Estimates from a network trained on simulations (not calculations)

We ran ML-r²SCAN+rVV10 on a (001)-oriented AgNaSe₄ surface (P2₁2₁2₁) and found that its IP is 4.92 eV.
We ran ML-r²SCAN+rVV10 on the (101) surface of C24H20O2N8Br16 (P-1) and found that its IP is 6.04 eV.
We ran ML-r²SCAN+rVV10 on a (0001)-oriented Ca₂AtBr₃ surface (R3̄m) and found that its IP is 6.97 eV.
We ran ML-r²SCAN+rVV10 on a (201̄)-oriented BiLaS₃ surface (P2₁/m) and found that its IP is 5.81 eV.
We ran ML-r2SCAN on a (100)-oriented La₃PSe₆ surface (Cmc2₁) and found that its IP is 4.94 eV.
When a (201̄)-oriented Pb₃S₂Cl₂ surface (C2/m) is calculated with ML-r2SCAN, the IP is 5.71 eV.
We ran ML-r2SCAN on the (130) surface of Ba3Ti2O7 (Cmcm) and found that its IP is 4.12 eV.
When a (110)-oriented InMgLiS₃ surface (Imm2) is calculated with ML-r²SCAN+rVV10, the IP is 6.03 eV.
We ran ML-r²SCAN+rVV10 on a (112̄0)-oriented AgRb₃S₂ surface (R3̄c) and found that its IP is 2.90 eV.
We ran ML-r²SCAN+rVV10 on a (011̄5)-oriented ThSrAs₂ surface (R3̄m) and found that its IP is 3.89 eV.
When a (001)-oriented Sn₂Zn₂Na₂B₃Sb₂P surface (P1) is calculated with ML-r2SCAN, the IP is 3.27 eV.
We ran ML-r2SCAN on the (001) surface of Li2LaScO4 (I-42m) and found that its IP is 4.86 eV.
We ran ML-r²SCAN+rVV10 on a (101̄)-oriented Bi₂O₆S surface (C2/c) and found that its IP is 6.03 eV.
When the (0001) surface of CaZrTeO6 (P312) is calculated with ML-r2SCAN, the IP is 5.97 eV.
We ran ML-r2SCAN on the (110) surface of Rb2KCrH6 (Fm-3m) and found that its IP is 3.97 eV.
When the (102) surface of MgAl2SiAs4 (I-42m) is calculated with ML-r2SCAN, the IP is 5.45 eV.